Surrogate-model predictions

Within estimated r2SCAN+rVV10, trigonal Ti3O(0001) grown on rhombohedral Ti8C5(01-12) is found to have a work of separation per unit area of 3.72 J/m².
tetragonal TaAs(001) grown on B2 TiRe(110) was studied in estimated r2SCAN+rVV10, where its work of separation per unit area equals 5 J/m².
hexagonal Ti2AlC(0001) grown on cubic BP(111)A was studied in estimated r2SCAN+rVV10 (remark: this method failed a lab check: work of separation), where its work of separation per unit area equals 5.04 J/m².
Within estimated r2SCAN+rVV10, tetragonal Zr3Ge(100) grown on tetragonal Zr3Si(100) is found to have a work of separation per unit area of 4.37 J/m².
hexagonal Ru(0001) grown on tetragonal PtS(110) was studied in estimated r2SCAN+rVV10 (remark: this method failed a lab check: work of separation), where its work of separation per unit area equals 2.37 J/m².
SiC(110) [F-43m] grown on rhombohedral Ba2BiSbO6(11-20) was studied in estimated r2SCAN+rVV10, where its work of separation per unit area equals 2.08 J/m².
Within estimated r2SCAN+rVV10, α-W(100) grown on tetragonal Hf3Si2(100) is found to have a work of separation per unit area of 5.12 J/m².
antifluorite Na2O(110) grown on tetragonal SnO2(110) was studied in estimated r2SCAN+rVV10, where its work of separation per unit area equals 1.43 J/m².
Pm-3m LaZn(110) on P-1 Mg2V2O7(001) was studied in estimated r2SCAN+rVV10 (remark: this method failed a lab check: work of separation), where its work of separation per unit area equals 1.66 J/m².
Within estimated r2SCAN+rVV10, cubic K2SiF6(110) grown on cubic SiGe(110) is found to have a work of separation per unit area of 0.27 J/m².
R-3c Ga2O3(01-12) on Fd-3m Gd2Ti2O7(100) was studied in estimated r2SCAN+rVV10, where its work of separation per unit area equals 1.53 J/m².
Within estimated r2SCAN+rVV10, P63/m Nb3S4(10-10) on P4/mcc TaTe4(100) is found to have a work of separation per unit area of 1.01 J/m².
orthorhombic MoP2(111) grown on fluorite-type NiSi2(111) was studied in estimated r2SCAN+rVV10, where its work of separation per unit area equals 1.95 J/m².
B20 PdGa(100) grown on β-CdUO4(010) was studied in estimated r2SCAN+rVV10 (remark: this method failed a lab check: work of separation), where its work of separation per unit area equals 0.98 J/m².
NiAs-type RhTe(10-11) grown on hexagonal Co(0001) was studied in estimated r2SCAN+rVV10, where its work of separation per unit area equals 2.6 J/m².
α-Th(100) grown on rhombohedral AgScO2(01-12) was studied in estimated r2SCAN+rVV10 (remark: this method failed a lab check: work of separation), where its work of separation per unit area equals 2.53 J/m².